However they are worded, all statements below give machine-learned estimates of the named method's results, not calculations or measurements. Some random noise has been added.

The short answer is that the ML-predicted r2SCAN segregation energy per atom (most stable interface position minus a position inside the semiconductor) for C on a host lattice site at the PtGe/Si(111) interface (remark: an idealized interface) is -0.6 eV.
With exchange and correlation described by ML-predicted r2SCAN, the segregation energy per dopant atom for Sb at a site normally held by Si at the plane of contact between WGe2 (MoSi2 type) and Si(001) (remark: an idealized interface) is about -0.5 eV.
Within ML-predicted HSE06, the defect-pair binding energy (all species neutral, positive for attraction) for the Hf interstitial paired with one Pd atom in an interstitial position at nearest-neighbour distance in silicon comes to 1.3 eV.
The predicted impurity-modified work of separation for an interface holding Cr at a dose of 4.5e14 cm^-2 between NiAl(110) and WSi-ended W5Si3-type W5Si3(110) (remark: this method has passed no lab check, and failed one on pairs that react), using ML-predicted r2SCAN+rVV10, is about 3.4 J/m2.
With the ML-predicted HSE06 functional, the binding energy (separated minus paired, all defects neutral) for the nearest-neighbour configuration of the Sr_Mg substitutional defect and the Au-on-Mg substitution in rock-salt MgO works out to about 1.25 eV.
Question: For an extra Ag atom between lattice sites next to Mn occupying one Ge site in SiGe, ordered as zinc blende (the real alloy is random), what is the neutral complex binding energy in ML-predicted HSE06? Answer: 1.89 eV.
We consider the vacancy-dopant cluster Te2V in silicon with interstitial Na attached (remark: all defects neutral), for which the ML-predicted HSE06 incremental interstitial binding energy is 1.45 eV.
Result for a defect pair in ZnTe with the Na_Zn substitutional defect next to the F interstitial, ML-predicted HSE06 level, defect binding energy (pair and separate parts all uncharged, positive means bound): 1.03 eV.
ML-predicted HSE06 puts the incremental binding energy (separate cluster and interstitial minus the combined complex, all neutral) for an interstitial Pd atom held at a vacancy with one Zn on neighbouring lattice sites in silicon at 3.6 eV.
ML-predicted HSE06 | Cl on the N sublattice and a single Cl atom replacing N in adjacent positions in the cubic BN lattice | neutral-pair binding energy | about 0.7 eV
